# Estimates from a network trained on simulations for known or invented materials (not first-principles results)

- Fe(110)/WSi2N4 monolayer: ML-r²SCAN+rVV10 with HSE06 band edges (remark: this method failed a lab check) electron injection barrier 0.93 eV
- TiTe2/HfS2 monolayer: ML-r²SCAN+rVV10 with HSE06 band edges (remark: this method failed a lab check) electron injection barrier 0.29 eV